Pd2SiSe4 (space group I41/amd); ML-r²SCAN+rVV10; bulk elastic modulus: 46.9 GPa
YZn11Al (space group Imm2); ML-r²SCAN; bulk elastic modulus: 93 GPa
NiTa24S49 (space group Cm); ML-r²SCAN; bulk elastic modulus: 39.0 GPa
VAs2La7 (space group P21); ML-r²SCAN+U; bulk elastic modulus: 38.5 GPa
Co2Se2Te (space group C2/m); ML-r²SCAN+rVV10; bulk elastic modulus: 75 GPa
CrTa4 (space group C2/m); ML-r²SCAN; bulk elastic modulus: 197 GPa
La2Pt3Si (space group Pmm2); ML-r²SCAN; bulk elastic modulus: 111 GPa
GeSiSe4 (space group I-4); ML-r²SCAN; bulk elastic modulus: 23.3 GPa
Zr4Ta3MnGaS14 (space group Cmc21); ML-r²SCAN+rVV10; bulk elastic modulus: 57 GPa
Li2TlCl4 (space group C2/c); ML-r²SCAN+U; bulk elastic modulus: 20.3 GPa
Co4IrS8 (space group C2/m); ML-r²SCAN; bulk elastic modulus: 107 GPa
PO2 (space group Pbca); ML-r²SCAN+U; bulk elastic modulus: 42.5 GPa